Machine-learning estimates, not calculations

[ML-HSE06] monoclinic HfO2, nearest-neighbor pair of an extra, interstitial Ni atom and substitutional Ba on the Hf sublattice: binding energy (positive if they attract) (between neutral defects) = 3.92 eV
[ML-predicted HSE06] alpha-quartz SiO2 [P3221], As on the Si site paired with interstitial N: binding energy in the neutral charge state = 3.07 eV
[ML-estimated HSE06] β-Ga2O3, tellurium atom occupying an oxygen site beside nitrogen replacing an oxygen atom: binding energy of the complex formed via N_O(+3) + Te_O(+2) → N_O–Te_O(+5) = 0.06 eV
[ML-HSE06] 4H-SiC, Cu interstitial next to a single Ga atom replacing C: binding energy (positive if they attract) (between neutral defects) = 2.56 eV
[ML-predicted HSE06] Hf0.5Zr0.5O2 in hafnia's polar orthorhombic form, with Hf and Zr in alternate (001) planes, first-neighbour pair formed by a single Re atom replacing Hf and Zn substituting for Hf: binding energy, neutral complex from neutral partners = 5.09 eV
[surrogate HSE06] α-Al2O3 [R-3c], Hf substituting for Al paired with Sn at an Al site: defect-pair binding energy for Hf_Al(-1) + Sn_Al(-1) → Hf_Al–Sn_Al(-2) = 1.22 eV
[ML-estimated DFT-HSE06] baddeleyite (ZrO2), aluminum substitutional on zirconium adjacent to vanadium in an interstitial position (remark: shallow levels aren't counted): (+3/+2) charge transition level below the CBM = 4.99 eV
[ML-estimated HSE06] wurtzite AlN [P63mc], Zr_Al-C_i pair: neutral binding energy = 2.65 eV